formula, space group, method, remark, result
Zn3In2Se2, R-3m, ML-r2SCAN meta-GGA, -, mean linear thermal expansion at 300 K 22.5 ppm/K
amorphous Ni48Y37Nb15 oxide, -, ML-r2SCAN+rVV10, a learned potential made the glass, density 5.40 g/cm³
BaLu4Sn7Se3, I-4m2, ML-r2SCAN meta-GGA, -, plasma frequency 3.51 eV
indium triphosphide/AlGaN2(000-1), -, ML-r2SCAN with HSE06 band edges, this method failed a lab check, electron barrier 1.49 eV